# Machine-learning estimates for materials that may not exist

formula, symmetry, case, method, remark, result
ZrScP2, #166, -, ML-r2SCAN, -, Drude plasma frequency 5.2 eV
MnTi8Te7, #160, -, ML-r2SCAN, -, predicted band gap 0.0 eV
Re on InAlAs2(110), -, -, ML-r2SCAN, -, specific interfacial energy 1.5 J/m2
(100)-oriented Ga2PdRu surface, #123, -, ML-r2SCAN, -, electron work function 4.4 eV
Al3CuGa, #107, "Al and Cu on each other's sites, charge: 0", ML-r2SCAN, -, ΔE for site exchange of a nearby atom pair 0.9 eV
(31-1)-oriented Ta3Cr2Hf2 surface, #12, -, an ML model of the study of adsorption in HSE06+D4 (starting from r2SCAN's structures), -, ΔE_H* (HSE06+D4) -1.3 eV
"Rb2PtS2(001)/Y3Al5O12(100), lattice match 2", -, -, ML-r2SCAN+rVV10 with HSE06 band edges, -, valence band offset (Rb2PtS2 relative to Y3Al5O12) 3.1 eV
Mg2Na4Si6B9N9Se16, #187, -, ML-HSE06, -, predicted band gap 2.1 eV
TiZrSr2Ba2O8, #25, -, ML-r2SCANh, without LO-TO splitting, maximum zone-center phonon frequency (no LO-TO splitting) 765 cm-1
(0001)-oriented Al2Ti4N surface, #164, -, ML-r2SCAN, -, electron work function 4.4 eV
ScAl3Cr2O9, Cmc21, (010) surface, ML-r2SCAN+rVV10, -, surface energy per unit area 1.9 J/m2
Ir2AgCoV12O35, #63, -, ML-r2SCAN+U, -, predicted band gap 0.2 eV
Nb2Co3Zn2O12, #14, -, ML-HSE06, without LO-TO splitting, maximum zone-center phonon frequency (no LO-TO splitting) 827 cm-1
La6Mn23, Fm-3m, (100) surface, ML-r2SCAN, -, H adsorption energy (r2SCAN) -0.8 eV
Rh4Hf3As4, #6, -, ML-r2SCAN, -, Drude plasma frequency 2.1 eV
zinc sulfide, #186, "zinc hopping between interstitial positions, ion charge: 2, path: the easiest", ML-r2SCAN on a learned potential's paths, -, activation barrier for hopping 0.6 eV